Approximate values: calculated results with some random noise added.

In approximate HSE, the pair binding energy (E_F at midgap, isolated defects minus complex) associated with a complex of a P-for-Ge substitution and a P-for-Si substitution (PGe–PSi) in zinc blende SiGe (ordered alloy phase) (remark: P_Ge–P_Si can rearrange into a lower defect; P_Si(+1) can rearrange into a lower defect) is about -0.43 eV.
In the case of a complex of a F-for-O substitution and a P-for-Si substitution (FO–PSi) in low quartz (silicon dioxide) (remark: F_O–P_Si(+2) may not be converged), the pair binding energy (E_F at the VBM, isolated defects minus complex) from approximate HSE is about -0.53 eV.
The short answer is that the approximate r²SCAN pair binding energy (Si(Al)• + Va(N)× → (Si(Al)–Va(N))•, isolated defects minus complex) for a complex of a Si-for-Al substitution and a vacant N site (SiAl–VN) in wurtzite aluminum nitride is about 0.11 eV.
The pair binding energy (E_F at the CBM, isolated defects minus complex) for a complex of an In-for-Zn substitution and a H interstitial (In(Zn)–H(i)) in zincite (zinc(II) oxide), according to approximate HSE, is -0.51 eV.
In approximate r²SCAN, the pair binding energy (N(O)• + Si(Al)• → (N(O)–Si(Al))••, isolated defects minus complex) associated with N on O's site next to Si on Al's site in α-Al2O3 (R-3c) is about -0.22 eV.
For a complex of a Sc-for-Hf substitution and an Y-for-Zr substitution (ScHf–YZr) in HZO (HfZrO4) (Pc, ordered alloy phase), the pair binding energy (Sc(Hf)× + Y(Zr)× → (Sc(Hf)–Y(Zr))×, isolated defects minus complex) expected from approximate r²SCAN is about 0.1 eV.
